Estimates from a network trained on simulations for known or invented materials (not simulated directly):

| compound | space group | case | theory | remark | result |
|---|---|---|---|---|---|
| aluminum | - | dilute limit of Hf doping | ML-DFT (r2SCAN) | - | enthalpy of dissolution of the solute from its elemental form -1.09 eV |
| MgCrAlO$_4$ | No. 91 | - | ML-DFT (r2SCAN) | without LO-TO splitting | maximum zone-center phonon frequency (no LO-TO splitting) 753 cm-1 |